Learned estimates of DFT results for possibly hypothetical materials.

Ag₂Fe₃Ga₄TaCa₁₂ (Immm, orthorhombic) by ML-r²SCAN -> spin polarisation of the current 12 %